Machine-learning estimates, not calculations

crystal	space group	system	functional	remark	result
MgO	Fm-3m	Hf on Mg's site next to N on O's site	surrogate DFT-HSE06	shallow levels aren't counted	(1-/0) thermodynamic transition level below the conduction band edge 0.13 eV
bixbyite Y<sub>2</sub>O<sub>3</sub>	-	zinc–calcium defect pair (ZnY–CaY)	ML-predicted DFT-HSE06	shallow levels aren't counted	(4-/2-) thermodynamic transition level below the conduction band edge 0.05 eV
diamond cubic Si	Fd-3m	cobalt–vacancy defect pair (Co<sub>i</sub>–V<sub>Si</sub>)	estimated DFT-HSE06	shallow levels aren't counted	(1-/0) thermodynamic transition level below the conduction band edge 0.46 eV
wurtzite GaN	P6<sub>3</sub>mc	germanium–chlorine defect pair (GeGa–ClN)	ML-predicted DFT-HSE06	shallow levels aren't counted	(1+/3+) thermodynamic transition level below the conduction band edge 1.11 eV
cubic ZnS	-	tantalum–germanium defect pair (TaZn–GeZn)	ML-estimated DFT-HSE06	shallow levels aren't counted	(0/1+) thermodynamic transition level below the conduction band edge 0.55 eV
beta-Ga2O3	C2/m	Be on Ga's site next to interstitial O	ML-DFT-HSE06	shallow levels aren't counted	(1+/2+) thermodynamic transition level below the conduction band edge 3.65 eV
2H-WSe2	P63/mmc	La on W's site next to Ti on W's site	ML-predicted DFT-HSE06	shallow levels aren't counted	(0/1+) thermodynamic transition level below the conduction band edge 1.31 eV
4H-SiC	-	zinc incorporated on the silicon sublattice neighboring vanadium incorporated on the silicon sublattice	ML-predicted DFT-HSE06	shallow levels aren't counted	(1-/0) thermodynamic transition level below the conduction band edge 2.59 eV
wurtzite AlN	P6<sub>3</sub>mc	carbon–boron defect pair (CAl–BAl)	surrogate DFT-HSE06	shallow levels aren't counted	(1-/0) thermodynamic transition level below the conduction band edge 1.69 eV
2H-MoS2	P63/mmc	Ca on Mo's site next to interstitial Cu	ML-DFT-HSE06	shallow levels aren't counted	(1-/0) thermodynamic transition level below the conduction band edge 1.22 eV
cubic CeO<sub>2</sub>	-	vacancy–phosphorus defect pair (VCe–PCe)	ML-predicted DFT-HSE06	shallow levels aren't counted	(0/1+) thermodynamic transition level below the conduction band edge 2.4 eV
HfZrO<sub>4</sub>	Pc	yttrium–hafnium defect pair (YZr–HfO), chemically ordered alloy	surrogate DFT-HSE06	shallow levels aren't counted	(1+/3+) thermodynamic transition level below the conduction band edge 2.15 eV
diamond-cubic Ge	-	carbon–aluminum defect pair (C<sub>i</sub>–Al<sub>Ge</sub>)	estimated DFT-HSE06	shallow levels aren't counted	(0/1+) thermodynamic transition level below the conduction band edge 0.67 eV
zinc-blende GaSb	F-43m	fluorine–chlorine defect pair (F<sub>i</sub>–Cl<sub>i</sub>)	ML-DFT-HSE06	shallow levels aren't counted	(2-/0) thermodynamic transition level below the conduction band edge 0.11 eV
α-quartz GeO<sub>2</sub>	P3<sub>1</sub>21	vacancy–iron defect pair (VGe–FeGe)	estimated DFT-HSE06	shallow levels aren't counted	(1+/2+) thermodynamic transition level below the conduction band edge 4.93 eV
monoclinic HfO<sub>2</sub>	P2<sub>1</sub>/c	chromium–indium defect pair (Cr<sub>i</sub>–In<sub>Hf</sub>)	estimated DFT-HSE06	shallow levels aren't counted	(1-/0) thermodynamic transition level below the conduction band edge 1.64 eV
corundum (Al<sub>2</sub>O<sub>3</sub>)	-	manganese–magnesium defect pair (Mn<sub>i</sub>–Mg<sub>Al</sub>)	surrogate DFT-HSE06	shallow levels aren't counted	(2-/1-) thermodynamic transition level below the conduction band edge 0.46 eV
zinc-blende SiGe	F-43m	Be on Ge's site next to Be on Si's site, an ordered alloy	ML-DFT-HSE06	shallow levels aren't counted	(3-/2-) thermodynamic transition level below the conduction band edge 0.65 eV
ZnTe	F-43m	Mg on Zn's site next to Si on Zn's site	ML-predicted DFT-HSE06	shallow levels aren't counted	(0/2+) thermodynamic transition level below the conduction band edge 1.02 eV
beta-Si<sub>3</sub>N<sub>4</sub>	-	potassium–carbon defect pair (KSi–CSi)	ML-estimated DFT-HSE06	shallow levels aren't counted	(1+/2+) thermodynamic transition level below the conduction band edge 5.67 eV
cubic Sc<sub>2</sub>O<sub>3</sub>	-	indium–chlorine defect pair (InSc–ClO)	ML-estimated DFT-HSE06	shallow levels aren't counted	(1+/3+) thermodynamic transition level below the conduction band edge 5.47 eV
α-quartz SiO<sub>2</sub>	P3<sub>2</sub>21	sulfur–phosphorus defect pair (SO–PSi)	ML-predicted DFT-HSE06	shallow levels aren't counted	(1-/1+) thermodynamic transition level below the conduction band edge 2.23 eV
α-CaF<sub>2</sub>	-	vanadium in an interstitial position neighboring cadmium incorporated on the calcium sublattice	ML-DFT-HSE06	shallow levels aren't counted	(0/1+) thermodynamic transition level below the conduction band edge 2.34 eV
cubic BAs	F-43m	vacancy–tellurium defect pair (VAs–TeAs)	ML-estimated DFT-HSE06	shallow levels aren't counted	(0/1+) thermodynamic transition level below the conduction band edge 1.28 eV